Estimates, from a fitted model

For each compound: ML-estimated electron affinity [eV]; ML-estimated atomic volume Ω [Å^3]
Hf0.0097Zr0.9603Se2 | 5.1, 25
Rb2Mg3Si2S8 (P-1) | 1.6, 24
Rb2Dy4TeS6 | 2.5, 28
Nd0.7Pr0.3Br3 (Cmcm) | 3.4, 30
KGe2N3 (Cmc21) | 2.1, 13.3
F3P0.32Eu0.68 | 3.4, 14.3
Si0.85Te0.15O2 | 2.6, 13.4